Within ML-DFT-r2SCAN, La2Ir4Sn3As in Pm is found to have a resistivity times mean free path along worst axis of 62 ×10⁻¹⁶ Ω m².

C2/m Ni3Sn4(20-1) on Pnma NdBO3(011) was studied in ML-r²SCAN+rVV10 with HSE06 band edges (remark: this method failed a lab check; 4f levels left out), where its hole barrier equals 3.6 eV.

Ag2Rh4Sb in I4/mmm was studied in ML-DFT-r2SCAN, where its mean interband ε2 from 800 to 2500 nm equals 47.

Within ML-r²SCAN+U shifted to the HSE06 gap, Sr11Ru4O24 in I4_1/a is found to have a birefringence at 589 nm of 0.3.

YMo3RuC4 in Pnma was studied in ML-DFT-r2SCAN, where its elastic constant (C11) equals 468 GPa.

Within ML-DFT-r2SCAN, HfZr3TaFeO12 in P-3 is found to have a vibrational free energy (1000 K) of -206 meV/atom.

Within ML-DFT-r2SCAN, SnNiAl in P6_3mc is found to have an interband ε2 (5 eV) of 10.

YRuCu in Imma was studied in ML-DFT-r2SCAN, where its universal anisotropy index equals 0.7.

Sr2CdGa4Ni3HgIr3 in P-4m2 was studied in ML-DFT-r2SCAN, where its interband ε2 (1.25 eV) equals 30.

C on O's site in BaSr3Ce2O8 in Cm was studied in ML-r²SCAN, against HSE06's band edges, where its defect's deepest level, from the nearer band edge equals 1.7 eV.

Within ML-DFT-r2SCAN, Li5Zr4Sc5Ta6Zn10Ir10 in Fmmm is found to have an interband ε2 (1.5 eV) of 26.

Within ML-r²SCAN + SOC, La3InMoSe2O13 in P6_3/mmc is found to have a conduction spin splitting of 0 meV.